{"compound": "PtNb", "space_group": "Cmcm, No. 63", "method": "ML-DFT-PBEsol", "phonon-limited resistivity at 300 K [μΩ cm]": 19.1}
{"compound": "Y2Fe9Co3Si12", "space_group": "P-62m", "method": "ML-PBEsol with spin–orbit coupling", "phonon-limited resistivity at 300 K [μΩ cm]": 98}
{"compound": "In5Ti12C8", "space_group": "P-6m2, No. 187", "method": "ML-DFT (r2SCAN)", "phonon-limited resistivity at 300 K [μΩ cm]": 18.7}
{"compound": "AuSrSb2", "space_group": "P4/nmm, No. 129", "method": "ML-PBEsol with spin–orbit coupling", "phonon-limited resistivity at 300 K [μΩ cm]": 59}